ML-r²SCAN+rVV10 gives Mn10Al3NiSnTe21 (space group P-1) an unscreened plasma frequency of 1.2 eV.
ML-r2SCAN meta-GGA predicts that YSc2O2 (space group R-3m) has an unscreened plasma frequency of 2.3 eV.
ML-r2SCAN meta-GGA gives Pt2PdGa (space group I4/mmm) an unscreened plasma frequency of 5.4 eV.
ML-r2SCAN meta-GGA predicts that SrScIn (space group P63/mmc) has an unscreened plasma frequency of 1.2 eV.
ML-r2SCAN meta-GGA gives Zr6CuAu2 (space group P-62m) an unscreened plasma frequency of 3.0 eV.
ML-r²SCAN+rVV10 predicts that AuSn2Bi (space group Cmcm) has an unscreened plasma frequency of 5.6 eV.
ML-r2SCAN meta-GGA predicts that VCo2Al3 (space group P4/mmm) has an unscreened plasma frequency of 2.8 eV.
ML-r2SCAN meta-GGA predicts that Au3SiBi (space group Imma) has an unscreened plasma frequency of 5.1 eV.
ML-r²SCAN+rVV10 predicts that Ca3MgC2 (space group C2/m) has an unscreened plasma frequency of 2.8 eV.
ML-r2SCAN meta-GGA gives Y3Mg3C (space group Fd-3m) an unscreened plasma frequency of 1.7 eV.
ML-r2SCAN meta-GGA predicts that Ca8PdAg2 (space group Cm) has an unscreened plasma frequency of 2.7 eV.
ML-r2SCAN meta-GGA gives Fe3ZnSb8 (space group P2/m) an unscreened plasma frequency of 2.4 eV.
ML-r2SCAN meta-GGA gives Y3MgBi12 (space group P4/mmm) an unscreened plasma frequency of 5.1 eV.
ML-r2SCAN meta-GGA predicts that Sr3Pt6Si2P4 (space group Immm) has a ħω_p (r²SCAN) of 3.5 eV.
ML-r2SCAN meta-GGA predicts that La3Cu2Zn7 (space group Cmmm) has an unscreened plasma frequency of 3.7 eV.
ML-r2SCAN meta-GGA predicts that Mg5ScSn7Ir3 (space group Im-3m) has an unscreened plasma frequency of 3.1 eV.
ML-r2SCAN meta-GGA predicts that CuAg2 (space group P21) has an unscreened plasma frequency of 7.7 eV.
ML-r²SCAN+rVV10 predicts that La2YSe3 (space group Immm) has an unscreened plasma frequency of 5.2 eV.
ML-r2SCAN meta-GGA gives La3YIr2 (space group C2/m) an unscreened plasma frequency of 2.4 eV.
ML-r2SCAN meta-GGA predicts that CeRhIn5 (space group P4/mmm) has an unscreened plasma frequency of 3.7 eV.
ML-r2SCAN meta-GGA predicts that SrAu9Zn2 (space group I41/amd) has an unscreened plasma frequency of 4.4 eV.
ML-r²SCAN+rVV10, from the Fermi surface gives Na5Ir4F (space group R-3m) a mean intraband plasma frequency of 5.4 eV.
ML-r2SCAN meta-GGA gives Ca2Ru3Ga5 (space group Ibam) an unscreened plasma frequency of 2.2 eV.
ML-r2SCAN meta-GGA predicts that Sc2Ag4Zn5 (space group Fmmm) has an unscreened plasma frequency of 3.9 eV.